Estimates, from a fitted model

compound | ML-estimated band gap energy [eV]
Ge₂H₆S is 5.05
NOSr₃ is 1.66
TlCuBiSe₃ is 0.54
Tm0.25Tb0.75H2.9 is 2.28
Tl₂.₈₈K₀.₁₂VS₄ is 1.76
Cs₂DyCu₂.₁Ag₀.₉Te₄ is 1.39
I5K2MoO is 1.25
CuGa₂O₈SrY₂ is 2.57
CoSO3 is 3.96
KV₃H₂O₉ is 2.66
Na2SiCd0.97Hg0.03S4 is 3.23
Eu₀.₅Be₀.₅Zn₃Fe₄O₁₂ is 1.25
Gd2TiCoO6 is 1.99